Machine-learning estimates, not calculations

| Crystal | Functional | Remark | Interfacial work of separation [J m-2] |
|---|---|---|---|
| hexagonal TiB2(10-11) deposited on cubic BaSnO3(110) | estimated r2SCAN+rVV10 | this method failed a lab check: work of separation | 2.89 |
| R-3 ZnGeO3(0001) on Fm-3m Li2Se(111) | estimated r2SCAN+rVV10 | - | 1.22 |
| tetragonal SnO2(110) deposited on cubic AgBr(110) | estimated r2SCAN+rVV10 | - | 0.81 |
| tetragonal Hf3Te2(001) deposited on C11b TaNi2(001) | estimated r2SCAN+rVV10 | - | 1.38 |